A fitted model's guesses for real and hypothetical materials (not calculations)

1. Ca2Fe3Al2 [R-3m]: ML-r²SCAN Debye velocity 3.40 km s⁻¹
2. Ti$_5$B$_2$C$_5$ [P4/ncc]: ML-r²SCAN Debye velocity 7.07 km s⁻¹
3. FrMgBr$_3$ [P6$_3$/mmc]: ML-r2SCAN+rVV10 Debye velocity 1.52 km s⁻¹
4. C8H14N4OBa [P-1]: ML-r2SCAN+rVV10 Debye velocity 2.17 km s⁻¹
5. Mg$_2$In$_3$Sn$_3$ [Pmmm]: ML-r²SCAN Debye velocity 1.27 km s⁻¹
6. Pb2MgRuO6 [Fm-3m]: ML-r²SCAN Debye velocity 3.20 km s⁻¹
7. MgNbPd [P4/nmm]: ML-r²SCAN Debye velocity 2.80 km s⁻¹
8. V$_3$Cu$_2$B [P4$_1$32]: ML-r²SCAN Debye velocity 4.33 km s⁻¹
9. C$_6$H$_7$ClO$_3$ [P2$_1$]: ML-r2SCAN+rVV10 Debye velocity 2.21 km s⁻¹
10. InGe$_6$Se$_8$ [R$\bar{3}$]: ML-r2SCAN+rVV10 Debye velocity 1.63 km s⁻¹
11. La2Co2Rh3Ge4 [Fmmm]: ML-r²SCAN Debye velocity 3.04 km s⁻¹
12. MnPd$_5$As [P4/mmm]: ML-r²SCAN Debye velocity 2.74 km s⁻¹
13. Li$_3$Y$_3$Mn$_9$VO$_{26}$ [P$\bar{1}$]: ML-r2SCAN+U Debye velocity 4.52 km s⁻¹
14. CaBiSiS$_4$ [P2/m]: ML-r²SCAN Debye velocity 2.35 km s⁻¹
15. Ca$_4$ZrTi$_2$SnO$_{12}$ [R$\bar{3}$]: ML-r²SCAN Debye velocity 5.08 km s⁻¹
16. HCuScS3 [P21/m]: ML-r²SCAN Debye velocity 2.49 km s⁻¹